At the ML-r2SCAN+rVV10 level, Li2CN2(101)/WSe2(0001) (remark: this method failed a lab check) shows a work of interfacial separation of 0.27 J m-2.
According to ML-r2SCAN+rVV10, Pnma CoB(110) on P-4m2 AlInP2(100) [zincblende (110)] (remark: this method failed a lab check) has a work of interfacial separation of 2.27 J m-2.
At the ML-r2SCAN+rVV10 level, TiN(100)/LaCd(100) (remark: this method failed a lab check) shows a work of interfacial separation of 1.62 J m-2.
At the ML-r2SCAN+rVV10 level, tetragonal GeO2(110)/CdCN2(01-12) (remark: this method failed a lab check) shows a work of interfacial separation of 0.90 J m-2.